Neural-network predictions for possibly hypothetical materials.

- rhombohedral FrSc(SeO4)2 (R-3, no. 148): ML-r2SCAN estimated least direct gap with spin-orbit coupling 4.85 eV
- rhombohedral TaPd2ScO6 (R3, no. 146), at T = 300 K: ML-r2SCAN median free path (heat carriers) 73 nm